Surrogate-model predictions

zircon, ZrSiO4, +3 state of the interstitial Sc atom by estimated HSE06 -> migration barrier 0.54 eV
SiC in P63mc, Ta in interstitial configuration with charge +3, 4H by ML-predicted r2SCAN -> long-range migration barrier 2.2 eV